Machine-learning estimates, not calculations

crystal & space group & case & theory & result \\
\hline
wurtzite GaN & P63mc & Mg on Ga's site next to interstitial Mn & ML-estimated HSE06 & E$_{bind}$ (energy released on pairing) for $\mathrm{Mg_{Ga}}$′ + $\mathrm{Mn_{i}}^{•}$ → ($\mathrm{Mg_{Ga}}$-$\mathrm{Mn_{i}}$)$^{×}$ 0.92 eV \\
4H-SiC & P6$_{3}$mc & $\mathrm{Sb_{C}}$-$\mathrm{H_{i}}$ complex & estimated HSE06 & E$_{bind}$ (energy released on pairing) for $\mathrm{Sb_{C}}^{•}$ + $\mathrm{H_{i}}$′ → ($\mathrm{Sb_{C}}$-$\mathrm{H_{i}}$)$^{×}$ 0.88 eV \\